Estimated by a model fitted to DFT

We ran ML-HSE06 on the Cr_i defect immediately neighbouring one F atom in place of a host O atom in ferroelectric orthorhombic HfO2 and found that its charge-conserving binding energy for F_O(-1) + Cr_i(-4) → F_O–Cr_i(-5) is 0.77 eV.

When the V_O defect paired with B occupying one Zr site at nearest-neighbour distance in Hf0.5Zr0.5O2 in hafnia's polar orthorhombic form, with Hf and Zr in alternate (001) planes is calculated with surrogate HSE06 (remark: shallow levels aren't counted), the transition level above valence band (+2/+1) is 0.83 eV.